Estimated by a model fitted to DFT

Calculations on cubic KCl(100) deposited on hexagonal SrCuAs(10-10) with ML-r2SCAN+rVV10 yield a W_sep of 0.56 J/m2.
Calculations on cubic TmAu(110) deposited on cubic RuGe(110) with ML-r2SCAN+rVV10 (remark: this method failed a lab check: work of separation) yield a W_sep of 3.15 J/m2.
Calculations on pyrite-type CuS2(100) deposited on cubic NbO(110) with ML-r2SCAN+rVV10 yield a W_sep of 2.28 J/m2.
Calculations on rhombohedral SrSn2As2(0001) deposited on cubic MgS(100) with ML-r2SCAN+rVV10 (remark: this method failed a lab check: work of separation) yield a W_sep of 0.37 J/m2.
Calculations on orthorhombic GeS(100) deposited on cubic InAs(110) with ML-r2SCAN+rVV10 yield a W_sep of 0.34 J/m2.
With ML-r2SCAN+rVV10, we obtain for I-4 Ni3P(110) on Cmcm ScSi(111) a W_sep of 2.67 J/m2.
With ML-r2SCAN+rVV10, we obtain for I4/mcm Hf2Si(001) on P41212 SiO2(100) (remark: this method failed a lab check: work of separation) a W_sep of 3.09 J/m2.
With ML-r2SCAN+rVV10, we obtain for orthorhombic CaSO4(010) deposited on orthorhombic RuSb2(101) a W_sep of 0.36 J/m2.
Calculations on P63/mmc MnSb(10-11) on Cmcm CaSO4(100) with ML-r2SCAN+rVV10 (remark: this method failed a lab check: work of separation) yield a W_sep of 0.48 J/m2.
Calculations on P63/mmc Mg(10-10) on I41/a AgTcO4(101) with ML-r2SCAN+rVV10 (remark: this method failed a lab check: work of separation) yield a W_sep of 2.84 J/m2.
With ML-r2SCAN+rVV10, we obtain for Zr(0001) on a Ca-terminated orthorhombic perovskite-type CaZrO3(010) substrate (remark: this method failed a lab check: a work of adhesion's change between two substrates) a W_sep of 1.68 J/m2.
With ML-r2SCAN+rVV10, we obtain for C2/m CoGe(001) on F-43m InP(100) (remark: this method failed a lab check: work of separation) a W_sep of 2.41 J/m2.
With ML-r2SCAN+rVV10, we obtain for P63/mmc Tl(10-10) on P-31m Ta2N(10-10) a W_sep of 1.89 J/m2.
Calculations on cubic Sc3InN(110) deposited on tetragonal AcOBr(001) with ML-r2SCAN+rVV10 (remark: this method failed a lab check: work of separation) yield a W_sep of 0.48 J/m2.
Calculations on cubic ScPd3(110) deposited on α-Pt2Si(112) with ML-r2SCAN+rVV10 yield a W_sep of 3.75 J/m2.
With ML-r2SCAN+rVV10, we obtain for rutile IrO2(101) deposited on tetragonal CuAu(001) a W_sep of 2.69 J/m2.
With ML-r2SCAN+rVV10, we obtain for monoclinic CuAl(11-2) deposited on B2 TiRe(100) a W_sep of 4.35 J/m2.
Calculations on CsCl-type PrHg(110) deposited on tetragonal Si3Ge(112) [diamond structure (110)] with ML-r2SCAN+rVV10 (remark: this method failed a lab check: work of separation) yield a W_sep of 2.37 J/m2.
Calculations on I23 Bi12GeO20(110) on P42/nmc ZrO2(100) with ML-r2SCAN+rVV10 yield a W_sep of 1.38 J/m2.
Calculations on P42/mnm SnO2(100) on R-3c Al2O3(11-23) with ML-r2SCAN+rVV10 yield a W_sep of 1.27 J/m2.
With ML-r2SCAN+rVV10, we obtain for CsCl-type TbZn(110) deposited on cubic RbBr(100) (remark: this method failed a lab check: work of separation) a W_sep of 0.52 J/m2.
With ML-r2SCAN+rVV10, we obtain for γ′-Cu3Al(100) deposited on hexagonal MoTe2(0001) (remark: this method failed a lab check: work of separation) a W_sep of 0.82 J/m2.
Calculations on Tl(0001) on a TiAl-terminated antiperovskite-type Ti3AlC(001) substrate with ML-r2SCAN+rVV10 (remark: this method has passed no lab check, and failed one on pairs that react) yield a W_sep of 1.62 J/m2.
With ML-r2SCAN+rVV10, we obtain for tetragonal MnF2(101) deposited on tetragonal RbAgO(101) a W_sep of 0.45 J/m2.
Calculations on α-Al(111) deposited on rhombohedral As(0001) with ML-r2SCAN+rVV10 yield a W_sep of 0.62 J/m2.
Calculations on rhombohedral HgIn(01-12) deposited on hexagonal VB2(10-12) with ML-r2SCAN+rVV10 yield a W_sep of 2.38 J/m2.
Calculations on P63/mmc Pt2B(0001) on Pnma GeSe(100) with ML-r2SCAN+rVV10 (remark: this method failed a lab check: work of separation) yield a W_sep of 1.57 J/m2.
Calculations on P6/mmm TiB2(0001) on Pnma Ir2Si(010) with ML-r2SCAN+rVV10 yield a W_sep of 6.14 J/m2.
With ML-r2SCAN+rVV10, we obtain for rhombohedral NaInSe2(10-14) deposited on orthorhombic SrHfO3(001) a W_sep of 0.74 J/m2.
Calculations on hexagonal AlN(10-10) deposited on half-Heusler NdPdBi(100) with ML-r2SCAN+rVV10 yield a W_sep of 1.63 J/m2.
Calculations on cubic AlSb(110) deposited on rhombohedral CsICl2(01-12) with ML-r2SCAN+rVV10 yield a W_sep of 0.71 J/m2.
With ML-r2SCAN+rVV10, we obtain for L10 NbIr(101) deposited on L10 MnPt(110) a W_sep of 4.08 J/m2.